Estimates, from a fitted model

Columns: ML-estimated formation energy [eV/atom]; ML-estimated highest phonon frequency [THz]; ML-estimated thermal conductivity k [W/(cm K)]; ML-estimated average volume per atom [Å³]
CuP0.01As0.99O5.5H4: -1.13 87.0 0.028 9.73
Yb10Sr3Pt3Au8: -0.83 4.53 0.16 24.7
EuTe3: -0.98 5.25 0.12 30.7
Nb3I7: -0.61 7.73 0.012 32.4
iron triiodide: -0.30 6.41 0.011 35.6
HgSi: 0.10 10.4 0.17 21.2
NI3: 0.35 23.8 0.011 36.8
Bi2Al5F21: -3.37 20.1 0.022 12.54
CaCs3H5: -0.40 27.3 0.015 26.3
Ba3O4: -2.59 17.1 0.013 19.54
Rb2SeO3: -1.66 23.8 0.010 21.0
Ba3S2O9: -2.67 33.8 0.022 15.09
CrPd3: -0.11 6.66 0.27 14.49
SiLu: -0.86 10.6 0.26 19.83
Au4Ni3 (C2/m): 0.02 6.80 0.54 14.36
LiSeClO: -1.28 24.6 0.015 19.27